ML-r2SCAN + spin-orbit coupling predicts that hexagonal N2 W1 (P-6m2) has a spin splitting of the valence band of 21.64 meV. ML-HSE06 + spin-orbit coupling gives the In₀.₄₃₇₅Al₀.₅₆₂₅As₀.₈₇₅P₀.₁₂₅/GaSb₀.₆₈₇₅As₀.₃₁₂₅ heterojunction grown on InP(001) an estimated energy gap of In₀.₄₃₇₅Al₀.₅₆₂₅As₀.₈₇₅P₀.₁₂₅ of 1.60 eV. ML-DFT (r2SCAN) predicts that cubic Ag1 Mg1 Y1 Zn1 (F-43m) has a plasmonic FOM (−Re ε/Im ε) at 633 nm of 0.53. ML-DFT (r2SCAN) gives tetragonal Al4 Ca2 Ir3 Pd1 (P-4m2) an imaginary relative permittivity (2nk) at 633 nm of 19.8.